{"compound": "BaPdAuBrF6", "space_group": "No. 12", "method": "ML-r²SCAN+rVV10 shifted to the HSE06 gap", "refractive index n (λ = 589 nm)": 1.96}
{"compound": "PrScS3", "space_group": "No. 62", "method": "ML-r²SCAN shifted to the HSE06 gap", "refractive index n (λ = 589 nm)": 2.83}